Estimated by a model fitted to DFT

SiC, N_C with a neighbouring V_C in the +1 charge state, 4H by ML-predicted HSE06 => hopping barrier for long-range diffusion 4.1 eV
diamond cubic Si, complex of nitrogen at a silicon site and substitutional niobium on the silicon sublattice by ML-estimated HSE06 (remark: shallow levels aren't counted) => (+1/0) level measured from the valence band maximum 0.01 eV
monoclinic HfO2, C on O's site next to W on Hf's site by estimated HSE06 => binding energy of the +6 complex -0.85 eV
zinc-blende InP, In monovacancy in the first coordination shell of an interstitial Be atom by surrogate HSE06 => complex binding energy with E_F at the conduction band's bottom 3.39 eV
α-quartz SiO2, As in place of one O atom next to a C_Si substitution by ML-HSE06 (remark: shallow levels aren't counted) => position of the +2/+1 level above the VBM 1.43 eV
ZrO2, interstitial Fe atom with charge +2, monoclinic by ML-predicted HSE06 => migration barrier 3.16 eV
crystalline InGaZnO4, with Ga and Zn ordered in rows, Ga monovacancy in the first coordination shell of the Y-on-Ga substitution by surrogate HSE06 => complex binding energy with E_F at mid-gap 0.7 eV
GaP, interstitial S in the 0 charge state, zinc-blende by ML-estimated r2SCAN => long-range migration barrier 1.01 eV